Estimates for ideal, clean interfaces

Mg₄Nb₂O₉(0001) on top of LiCl(100) by estimated r2SCAN+rVV10 => work of separation 0.65 J/m²